Machine-learning estimates, not calculations

crystal, case, method, complex binding energy for Hf_{Si}^{×} + Pd_{Si}′′ ⇌ (Hf_{Si}-Pd_{Si})′′ (energy cost of separating the pair) [eV]
beta-SiC, (Hf_{Si} + Pd_{Si}) complex, estimated HSE06 hybrid DFT, 0.11